Crystal	Theory	Remark	Band offset VBM(first layer) − VBM(second layer) [eV]
In0.125Al0.75Ga0.125Sb–Zn0.4375Cd0.3125Mg0.25Se0.625Te0.375 heterointerface on InP(001)	ML-HSE06 + SOC	this method failed a lab check	1.21
In0.5Ga0.5P/AlP on In0.0625Al0.9375P(001)	ML-HSE06 + SOC	this method failed a lab check	0.73